Estimates, from a fitted model

Columns: ML-estimated Debye temperature θ_D [K]; ML-estimated Young's modulus [gigapascals]; ML-estimated volume per atom [Å³/atom]
Pr7Pt3, 165, 47.7, 28.3
BaCrSnAs3O12, 362, 89, 14.38
SbPd3, 213, 94, 16.05
DyAu0.97Ga0.03Sn, 259, 113, 23.8
SrSn2H10, 254, 30.2, 13.30
SmIrGa, 216, 98, 19.52
Ce2Ge5Re3, 268, 164, 18.53
Li3Cd3Si3P7, 364, 94, 19.22
ZnMn3Ta, 384, 209, 13.78
Ta0.09Mo0.91B2 (P6/mmm), 744, 454, 8.54
Co2V0.77Mn0.23Ga, 420, 229, 12.15
ZrSc2, 316, 81, 24.1
EuCr2Si2, 366, 132, 17.93
Sr8Ga27.65Si18.35, 320, 84, 20.7
BaIn2, 193, 54, 33.3
Cs0.15Li2.85AlB2O6 (P-1), 571, 94, 10.03
RbCo2As2, 251, 77, 20.3
Fe(AsS2)2, 255, 45.9, 20.5
TaAlPt2, 227, 168, 15.37
RuNiAs4 (#58), 396, 194, 16.45
Li0.88Nb3O0.51N3.49, 471, 311, 10.74
SmBiTe, 195, 82, 29.9
Ta0.95Ti0.05, 259, 178, 18.06
Al6Cr, 529, 163, 15.52